Crystal	Symmetry	Method	d ln M/d ln V
Ba5 Cr1 Cu12 O18 Sb1	Cm	ML-r2SCAN+U	0.2
Fe1 Mn2 Mo3 Nb6 O24	R3	ML-r2SCAN+U	0.1
O8 Pt3 Ru1	Immm	ML-r2SCAN	0.6
Cu1 Fe1 O4	Pna21	ML-r2SCAN+U	0.3
B2 Co3 Ir3	Pn-3m	ML-r2SCAN	1.1
L12-ordered CoPd3	-	ML-r2SCAN	0.2
As2 Gd1 Mn1	R3m	ML-r2SCAN	0.3